These calculated values have been blurred a little, so none is exact

crystal & space group & system & theory & remark & result \\
\hline
polar orthorhombic HfO2 & Pca21 & Si on Hf's site next to Ti on Hf's site & approximate HSE06 & Si_Hf–Ti_Hf(-4) may not be converged & energy of the -3/-4 transition above the valence band top 5.37 eV \\
α-Al2O3 & - & Si at an Al site & approximate HSE06 & some electrons of Si_Al(-2) may be the host's own & depth of the -1/-2 level below the CBM 0.03 eV \\